Rough figures, taken from calculations and perturbed at random.

Q: What is the approximate r2SCAN metastable transition level ε(−/0) measured from the VBM for a Ca–Zn defect pair (Ca_Ga–Zn_Ga) in wurtzite GaN? A: 0.05 eV.
Density functional theory with approximate r2SCAN puts the free energy of grain boundary segregation for Tl-doped Rh at 500 K at about -0.76 eV.
Note on the HfSSe/MoS₂ vdW heterojunction (remark: this method failed a lab check: barrier for holes): valence band discontinuity ΔE_v (positive if higher in MoS₂) with approximate r2SCAN+rVV10 with HSE06 band edges is about -0.30 eV.
For Cl migration by the vacancy mechanism in SnO2 (P42/mnm, rutile, on O's site, paired with a vacancy of O, charge +1) (remark: The lowest form has the vacancy as far from the guest as the definition allows, so they may repel, and be kept together only by the definition), we find the approximate HSE06 highest transition state energy for dopant hopping to be about 2.19 eV.
